Machine-learning estimates, not calculations

Compound; Theory; Remark; Work of separation [J/m²]
cubic SrF₂ (111)/trigonal Nd₂O₂Se (0001) junction; estimated r²SCAN+rVV10; -; 1.43
P-3m1 NiTe2(0001) on P-3m1 Pd3P2S8(0001); estimated r²SCAN+rVV10; this method failed a lab check: work of separation; 0.17
anti-ThCr2Si2-type Gd₂BiO₂ (001)/tetragonal Cu₂ZnGeSe₄ (101) junction; estimated r²SCAN+rVV10; this method failed a lab check: work of separation; 2.62
hexagonal BaAg₅ (0001)/C15 ScNi₂ (111) junction; estimated r²SCAN+rVV10; -; 2.72
Fm-3m CaSe(100) on P63/mmc AgAlO2(10-10); estimated r²SCAN+rVV10; -; 0.53
cubic In₂O₃ (110)/orthorhombic YAlO₃ (001) junction; estimated r²SCAN+rVV10; -; 2.17
cubic MgAu (111)/tetragonal Mn₂Au (001) junction; estimated r²SCAN+rVV10; -; 2.39
tetragonal NbTe₄ (111)/orthorhombic PbBr₂ (001) junction; estimated r²SCAN+rVV10; this method failed a lab check: work of separation; 0.27
orthorhombic Hf₃AlN (001)/fcc Al (111) junction; estimated r²SCAN+rVV10; -; 2.65
I-42d CuInSe2(110) on R-3 Ba2BiSbO6(11-20); estimated r²SCAN+rVV10; -; 0.64
orthorhombic Pt₂Ge₃ (100)/monoclinic Ni₃Sn₄ (201̄) junction; estimated r²SCAN+rVV10; -; 2.2
tetragonal CuInSe₂ (101)/tetragonal InGaAs₂ (100) [zincblende (110)] junction; estimated r²SCAN+rVV10; -; 0.67
fcc Ni (100)/hexagonal InGaO₃ (101̄2) junction; estimated r²SCAN+rVV10; this method failed a lab check: work of separation; 2.41
C2/m NbAs2(20-1) on Pm-3m NbRh3(100); estimated r²SCAN+rVV10; -; 3.58
tetragonal Ta₂Si (101)/cubic KZnF₃ (100) junction; estimated r²SCAN+rVV10; this method failed a lab check: work of separation; 1.39
hexagonal WN (101̄0)/L12 NbIr₃ (111) junction; estimated r²SCAN+rVV10; -; 2.39
I41md TaAs(101) on Pnnm FeSe2(010); estimated r²SCAN+rVV10; this method failed a lab check: work of separation; 1.72
rhombohedral CsICl₂ (011̄2)/orthorhombic ZrGeTe₄ (010) junction; estimated r²SCAN+rVV10; -; 0.19
cubic CoAl (110)/Pu2C3-type Y₂C₃ (100) junction; estimated r²SCAN+rVV10; -; 2.32
orthorhombic Cu₃Sn (021)/tetragonal CoPt (001) junction; estimated r²SCAN+rVV10; -; 3.49
pyrite-type PdSb₂ (100)/antiperovskite Na₃OCl (100) junction; estimated r²SCAN+rVV10; this method failed a lab check: work of separation; 1.09
cubic NdSe (100)/cuprite Cu₂O (111) junction; estimated r²SCAN+rVV10; this method failed a lab check: work of separation; 1.99
cubic HoTl (110)/cubic ZnSe₂ (110) junction; estimated r²SCAN+rVV10; this method failed a lab check: work of separation; 2.68
cubic CoSi₂ (111)/cubic CoSi (111) junction; estimated r²SCAN+rVV10; -; 4.73
P63/mmc AlTi4N3(0001) on Pnma IrGe(011); estimated r²SCAN+rVV10; -; 4.35
orthorhombic Y₄C₅ (100)/tetragonal SrWO₄ (001) junction; estimated r²SCAN+rVV10; this method failed a lab check: work of separation; 1.15
L21 Co₂MnAl (111)/monoclinic GeS₂ (001) junction; estimated r²SCAN+rVV10; this method failed a lab check: work of separation; 2.46
C15 YPt₂ (100)/tetragonal NbP (001) junction; estimated r²SCAN+rVV10; -; 3.62
hexagonal Ru₇B₃ (0001)/cubic ZrO₂ (111) junction; estimated r²SCAN+rVV10; this method failed a lab check: work of separation; 2
R-3m KLaTe2(0001) on P63/mmc Na3Sb(0001); estimated r²SCAN+rVV10; -; 0.56
Fm-3m Mg2Sn(110) on P3221 SiO2(10-11); estimated r²SCAN+rVV10; -; 2.21
rhombohedral CaGa₂As₂ (101̄4)/α-BaCu₂S₂ (001) junction; estimated r²SCAN+rVV10; -; 1.38